Estimates, from a fitted model

Each compound, then its ML-estimated Debye characteristic temperature [K]
Mo3NPt2, 409
ScOsRu, 313
Pb0.1Sn0.92Se0.08Te0.9, 191
CuDyBaTe3, 180
AlVB, 794
NbSnIr0.8Rh0.2 [F-43m], 312
Pd4MgEu, 240
PtSc3, 227